# A fitted model's guesses for materials that may not exist

With ML-r2SCAN+U, we obtain for A-site-ordered perovskite BiCu3Cr4O12 a shear modulus of 117 GPa.
Calculations on Au2SiBi3 [#31] with ML-r2SCAN+rVV10 yield a bare plasma frequency ω_pl of 4.5 eV.
With ML-r2SCAN+U and HSE06, we obtain for Ca3MnSn2O9 [#164] a static dielectric constant κ of 25.
With ML-HSE06, we obtain for a fluorine substitutional on oxygen in CaAu2O4 [#88] (remark: further charges may be stable) a (0/1-) thermodynamic transition level above the valence band edge of 2.7 eV.